Estimates, from a fitted model

For each compound: ML-estimated thermal conductivity [W/(m K)]; ML-estimated formation enthalpy [eV/atom]; ML-estimated melting temperature [K]; ML-estimated Debye temperature [K]
Si2ZrSe6 2.40, -0.86, 1164, 188
Mn0.27TeZn0.73 3.82, -0.57, 1290, 206
Mn3K2O4 2.97, -1.93, 1483, 382
ZnSiSbP 9.1, -0.20, 1198, 341
AlHgS7Y3 0.94, -1.80, 1473, 282
Ge3Si2Te6 1.03, -0.14, 736, 171
SmErO3 2.15, -3.86, 2460, 400
Bi2Cd2Yb 1.95, -0.39, 878, 142